# Neural-network predictions for materials that may not exist (not calculations)

| Crystal | Method | Remark | E$_{c}$ − E$_{F}$ at the interface [eV] |
|---|---|---|---|
| hexagonal Nb$_{3}$Se$_{4}$(10-10)/tetragonal Cu$_{2}$CdSnTe$_{4}$(001) interface | ML-r2SCAN+rVV10 with HSE06 band edges | this method failed a lab check | 0.19 |
| P63/mmc NiSb(10-10) on Pnma Pd2S3(001) | ML-r2SCAN+rVV10 with HSE06 band edges | this method failed a lab check | 0.42 |
| hexagonal ZrTe(10-10)/orthorhombic SrHfO$_{3}$(001) interface, fit 2 | ML-r2SCAN+rVV10 with HSE06 band edges | this method failed a lab check | 2.49 |
| Fm-3m NbN(100) on Fm-3m Mg2Ge(111) | ML-r2SCAN+rVV10 with HSE06 band edges | this method failed a lab check | 0.05 |